| Compound | Method | Remark | Effective work function [eV] |
|---|---|---|---|
| AgZr on amorphous HfO2 | ML-r2SCAN meta-GGA | a learned potential made the glass; this method failed a lab check | 3.58 |